Estimates for ideal, clean interfaces

{"compound": "TaNi2(110) (I4/mmm)/AuZn(110) (Pm-3m) junction", "method": "ML-estimated r2SCAN+rVV10", "work of separation [J/m²]": 3.38}
{"compound": "Pt(001) on VC(110) (rock salt structure)", "method": "ML-estimated r2SCAN+rVV10", "remark": "this method has passed no lab check, and failed one on pairs that react", "work of separation [J/m²]": 4.73}